# Machine-learning estimates (not calculations)

[ML-r²SCAN with HSE06 band edges] VGe2 on AlSb(001) (remark: this method failed a lab check): electron barrier = 0.99 eV
[ML-r²SCAN with HSE06 band edges] IrO2 in contact with c-BN (110) (remark: this method failed a lab check): electron barrier = 4.56 eV